# Surrogate-model predictions for known or invented materials (not calculations)

LiMg2Ga4 in I4/mmm / ML-r2SCAN / volume per atom 18 Å³/atom